Machine-learning estimates, not calculations

Q: What does surrogate r²SCAN+rVV10 give for the Pnnm NiSb₂(010)/P6₃/mmc Ru(101̄0) interface?
A: The work of separation is 2.79 J/m².

Q: What does surrogate r²SCAN+rVV10 give for a film of CuPd(110) on Fe2P-type Pd₂Si(0001) (remark: this method has passed no lab check, and failed one on pairs that react)?
A: The work of separation is 3.08 J/m².